- La5Sb2Te2 (Cmce): ML-HSEsol estimated VBM–CBM gap 0.0 eV
- F10Li9Mg (Cmmm): ML-HSE06 estimated VBM–CBM gap 0.3 eV
- PN4H8Cl (Pbcn): ML-HSE06 estimated VBM–CBM gap 6.4 eV
- K2BaMnO4 (Cmmm): ML-HSE06 estimated VBM–CBM gap 2.5 eV
- InNi14Sb (P4/mmm): ML-HSE06 estimated VBM–CBM gap 0.0 eV
- CoF6Ti (C2/m): ML-HSE06 estimated VBM–CBM gap 3.8 eV
- AgAl4InTe8 (P-1): ML-HSE06 estimated VBM–CBM gap 1.4 eV
- Br3CsF18Rb2 (P-62m): ML-HSE06+D3 estimated VBM–CBM gap 5.2 eV
- C5H7Br2ClN2O (P21/c): ML-G0W0 with spin-orbit coupling estimated VBM–CBM gap 5.1 eV
- MgPH (C2): ML-HSE06 estimated VBM–CBM gap 2.6 eV
- K3LuO9U2 (P-3m1): ML-HSE06 estimated VBM–CBM gap 3.7 eV
- Al8Mg8N7PSe8 (P1): ML-HSE06 estimated VBM–CBM gap 3.3 eV
- Co2O12P3 (P-1): ML-HSE06 estimated VBM–CBM gap 1.0 eV
- InNa2Sn4Ti (P21): ML-HSE06 estimated VBM–CBM gap 0.3 eV
- AgAuCu2O2 (Fmmm): ML-HSEsol estimated VBM–CBM gap 1.4 eV
- cubic double perovskite BYNO: ML-HSE06 estimated VBM–CBM gap 4.5 eV
- Ge7Te9V4 (Cc): ML-HSE06 estimated VBM–CBM gap 0.7 eV
- Br2SeTl4 (P4/nmm): ML-G0W0 with spin-orbit coupling estimated VBM–CBM gap 1.5 eV
- Br8Ca3Rb2 (C2/m): ML-HSE06 estimated VBM–CBM gap 5.9 eV
- AgCl4LiMn (Imma): ML-HSE06 estimated VBM–CBM gap 4.4 eV
- GeIn2S2Se2 (F222): ML-DD-r2SCANH with spin-orbit coupling estimated VBM–CBM gap 2.1 eV
- HgNaS4TlZn (I-4): ML-HSE06 estimated VBM–CBM gap 1.6 eV
- CdRaSe2 (C2/c): ML-HSE06 estimated VBM–CBM gap 2.5 eV
- RbSnI3 (Pnma): ML-G0W0 with spin-orbit coupling estimated VBM–CBM gap 2.6 eV
- As2CaCoO7 (P21/c): ML-HSE06 estimated VBM–CBM gap 4.2 eV
- As3GeHf3NbO18 (Cm): ML-HSE06 estimated VBM–CBM gap 5.0 eV
- GeInSe (Pnma): ML-GW (G₀W₀@r2SCAN) estimated VBM–CBM gap 1.1 eV
- RaPH (R3m): ML-HSE06 estimated VBM–CBM gap 1.6 eV
- Br6Cs5Li (P3m1): ML-HSE06 with spin-orbit coupling estimated VBM–CBM gap 5.3 eV
- Nb2O11W2 (C2/c): ML-HSE06 estimated VBM–CBM gap 3.3 eV
- InRu(PO4)2 (C2/m): ML-HSE06 estimated VBM–CBM gap 2.3 eV
- Zr5Cr8Mo3F48 (I4/mmm): ML-PBE0 estimated VBM–CBM gap 2.0 eV